None of the values below was calculated or measured; each is a machine-learned estimate of what the named method would yield. Some random noise has been added.

[ML-HSE06] The association energy for neutral pair from neutral constituents (> 0 is attractive) for Cr on Ge's site next to interstitial Ag in diamond-cubic Ge (Fd-3m) is 1.6 eV.
If you need the complex binding energy (positive if bound) for neutral pair from neutral constituents for the arsenic-gold pair (As_Se–Au_i) in zincblende ZnSe (F-43m, no. 216), ML-HSE06 gives 1.4 eV.
Property: work of separation (relaxed, with the impurity staying on whichever surface gives the lower energy); system: the interface between Cu (001) and VN (110) (rock salt type) containing zirconium at 0.68 monolayer coverage (remark: not checked against measurements); ML-r²SCAN value: 3.6 J m-2.
The work of adhesion (energy per area to part the interface into relaxed surfaces, leaving the impurity where the energy is lower) for the Ru (0001)/GeO2 (0001) (quartz structure) stack with an amount of boron equivalent to 3/4 ML between the layers (remark: not checked against measurements), according to ML-r²SCAN, is about 0.0 J m-2.
As for an adsorbed niobium atom directly beside the Sc_W substitutional defect in ML WS2, the neutral-pair binding energy (positive when the pair is more stable than its separate neutral parts) with ML-HSE06 comes out at about 1.8 eV.
ML-r²SCAN predicts the interfacial work of separation (both surfaces relaxed, impurity retained by the one that binds it more strongly) for the Rh (111)/ZrSiO4 (100) (zircon type) junction incorporating 1.0e15 boron atoms per square centimetre (remark: not checked against measurements) to be 0.5 J m-2.
For reference, the ML-r²SCAN relaxed work of adhesion for ZrO2 (210) (polar orthorhombic hafnia structure) covered first with a sheet density of 1.1e15 titanium atoms per cm² and then with Hf (0001) (remark: not checked against measurements) is 2.5 J m-2.
As for a Li–H defect pair (Li$_{i}$–H$_{i}$) in α-tin monoxide (P4/nmm), the association energy for neutral pair from neutral constituents (positive if bound) with ML-HSE06 comes out at 0.9 eV.
The short answer is that the ML-r²SCAN bulk-to-interface transfer energy (dopant energy at the best interface site minus that in the semiconductor) for oxygen at an interstitial site at the boundary between Si (111) and a film of Ir (remark: an idealized interface) is -0.42 eV.
With the ML-HSE06 functional, the binding energy (positive if they attract) (between neutral defects) for Se on O's site next to interstitial Au in rutile SnO2 (P42/mnm) works out to 0.55 eV.
For one carbon atom in an interstitial position attached to the As2V complex in germanium, the trapping energy (energy released when the neutral cluster binds one more neutral interstitial) at the ML-HSE06 level of theory is about 2.8 eV.
The value we adopt for the ML-HSE06 neutral binding energy (referenced to the two isolated neutral defects, positive if pairing is favoured) of the first-neighbour pair formed by hafnium substituting for W and substitutional silicon on the S site in ML WS2 is 0.4 eV.
